Estimated by a model fitted to DFT

* YB₂(10-11) [P6/mmm]/Er(0001) [P6₃/mmc]: surrogate r²SCAN+rVV10 W_sep 2.66 J/m²
* W(110) [Im-3m]/K₂O(111) [Fm-3m]: surrogate r²SCAN+rVV10 (remark: this method failed a lab check: work of separation) W_sep 0.5 J/m²
* LaSb(100) [Fm-3m]/Cu₂ZnSnS₄(100) [I-4]: surrogate r²SCAN+rVV10 (remark: this method failed a lab check: work of separation) W_sep 1.03 J/m²
* PdGe(011) [Pnma]/MoO₂(101) [P4₂/mnm]: surrogate r²SCAN+rVV10 W_sep 1.46 J/m²
* Fm-3m TbAs(100) on P63/mmc Ti(10-10): surrogate r²SCAN+rVV10 W_sep 2.62 J/m²
* SiO₂(100) [P4₁2₁2]/IrF₃(10-14) [R-3c]: surrogate r²SCAN+rVV10 W_sep 2.54 J/m²
* AlB₂(10-12) [P6/mmm]/Mo₃Al₂C(100) [P4₁32]: surrogate r²SCAN+rVV10 W_sep 3.41 J/m²
* PrMg(110) [Pm-3m]/Ti₃B₄(001) [Immm]: surrogate r²SCAN+rVV10 W_sep 2 J/m²